Estimated by a model fitted to DFT

| crystal | symmetry | system | method | remark | result |
|---|---|---|---|---|---|
| wurtzite GaN | P63mc | Li on Ga's site next to Sn on Ga's site | ML-estimated HSE | - | binding energy (positive if they attract) (between neutral defects) 3.23 eV |
| alpha-quartz SiO2 | P3221 | P on O's site next to interstitial Cu | surrogate HSE | shallow levels aren't counted | transition level above valence band (0/-2) 6.84 eV |
| baddeleyite-type HfO2 | - | defect pair of a beryllium interstitial defect and magnesium at the hafnium position | estimated HSE | - | binding energy (positive if they attract) (Mg_Hf(0) + Be_i(+2) → Mg_Hf–Be_i(+2)) 0.6 eV |
| 4H-SiC | P63mc | P on C's site next to interstitial Ni | surrogate HSE | - | binding energy (positive if they attract) (P_C(+1) + Ni_i(+1) → P_C–Ni_i(+2)) -0.39 eV |
| diamond-cubic Ge | Fd-3m | defect pair of a manganese interstitial defect and a monovacancy | surrogate HSE | - | binding energy (positive if they attract) (v_Ge(-1) + Mn_i(+1) → v_Ge–Mn_i(0)) 2.44 eV |
| InGaZnO4 | P2/m | Ga on In's site next to Sc on Ga's site, an ordered alloy | ML-HSE | - | binding energy (positive if they attract) (between neutral defects) 0.05 eV |
| ordered Hf0.5Zr0.5O2 | Pc | defect pair of strontium at the hafnium position and aluminum at the hafnium position, ordered arrangement of the alloy atoms | surrogate HSE | - | binding energy (positive if they attract) (between neutral defects) 1.42 eV |